ML-r²SCAN+rVV10 predicts that the TaN(110)/monolayer ZrNCl contact has a rigid work of separation of 1.57 J/m².

ML-r2SCAN predicts that the LaY (211) surface in Pnma, No. 62 has a workfunction of 3.03 eV.

ML-r²SCAN with HSE06 band edges gives a ReSi contact on ZnO(0001) (remark: this method failed a lab check) a ΦBn of -0.76 eV.

ML-r²SCAN+rVV10 with HSE06 band edges predicts that P-4m2 Ga2AsP(100) [zincblende (110)] covered by Fddd Sc2S3(001) has an Ev(film) - Ev(substrate) of -1.17 eV.

ML-DD-RSH-CAM predicts that Zr on La's site in La4Al2O9 in P21/c (remark: further charges may be stable) has a transition level ε(1+/0) measured from the VBM of 6.29 eV.

ML-HSE06+SOC predicts that the InAs1−xPx (x = 0.375)/Cd0.0625Mg0.9375S0.75Te0.25 interface, pseudomorphic on InP(001) (remark: this method failed a lab check) has an Ev(first layer) - Ev(second layer) of 1.11 eV.

an ML model of a dielectric-dependent hybrid+SOC predicts that the β-AlxIn1−xGaO3 (x = 0.5)/β-AlInxGa1−xO3 (x = 0.25) interface, pseudomorphic on β-Ga2O3(010) (remark: this method failed a lab check) has an Ec(second layer) - Ec(first layer) of 0.75 eV.

ML-r²SCAN+rVV10 predicts that Si:H glass (49 at.% Si and 51 at.% H, density 2.417 g/cm³) (remark: a learned potential made the glass) has a Young's modulus E of 113 GPa.

ML-r²SCAN+rVV10 gives the interface between NiAl(110) and NaTaO3(120) (remark: this method failed a lab check) a work of interfacial separation per unit area of 0.80 J/m².

ML-r²SCAN+rVV10 gives the Fm-3m NaCl(100)/P3221 SiO2(10-11) interface, coincidence cell 2 (remark: this method failed a lab check) an interface separation energy of 1.08 J/m².

ML-r²SCAN+rVV10 gives the interface between Ti(0001) and VB(111) (remark: this method failed a lab check) a work of interfacial separation per unit area of 5.24 J/m².

an ML model of a dielectric-dependent hybrid+SOC gives the NaNbO3/CaZrO3 interface, pseudomorphic on PbZr0.25Hf0.75O3(001) (remark: this method failed a lab check) an Ev(first layer) - Ev(second layer) of 0.75 eV.

ML-r²SCAN with hybrid band edges gives the 4H-SiC–a-Si0.8Zr0.2O2 interface (remark: a learned potential made the glass; this method failed a lab check) a conduction band discontinuity (insulator minus the semiconductor) of 2.38 eV.

ML-r2SCAN gives K3PtNb2O9 in P63/mmc a shear modulus of elasticity of 70 GPa.

ML-r2SCAN gives the Ca3MoN3 (010) surface in Cmcm, No. 63 (from the bulk band edges) an ionisation energy of 2.33 eV.

ML-r²SCAN+rVV10 with HSE06 band edges predicts that P63mc BeO(10-10) covered by Fddd Sc2Te3(001) has an Ev(film) - Ev(substrate) of 4.38 eV.

ML-r²SCAN with HSE06 band edges predicts that Co on Cu's site in Cu2PdSiS4 in Pmn21 (remark: further charges may be stable) has a transition level ε(1+/0) measured from the VBM of 0.75 eV.

ML-r²SCAN+rVV10 with HSE06 band edges gives R-3c Ga2O3(0001) covered by R-3m RbYS2(0001) an Ev(film) - Ev(substrate) of 2.66 eV.

ML-r²SCAN+rVV10 with HSE06 band edges gives R-3m Pt2Te3(0001) on P213 FeSi(100) (remark: this method failed a lab check) a ΦBn of 0.76 eV.

ML-r2SCAN gives Sc4MnN5 in Pbam a ρ(300 K) of 70 uOhm cm.

ML-HSE06+SOC gives the AlxGa1−xN (x = 0.5)/InxGa1−xN (x = 0.75) interface, pseudomorphic on GaN(10−10) (remark: this method failed a lab check) an Ec(second layer) - Ec(first layer) of -1.58 eV.

ML-r2SCAN gives the La5AlSn2 (101) surface in I4/mcm, No. 140 a workfunction of 2.84 eV.

ML-r²SCAN+rVV10 predicts that Mg3TeS2 in Cc, No. 9 (300 K) has a lattice contribution to thermal conductivity in the isotopically pure limit of 8.8 W/(m K).

ML-r²SCAN+rVV10 predicts that Mg–W–O glass (42.6 at.% Mg, 3.7 at.% W and 53.7 at.% O) (remark: a learned potential made the glass) has a mass density ρm of 3.64 g/cc.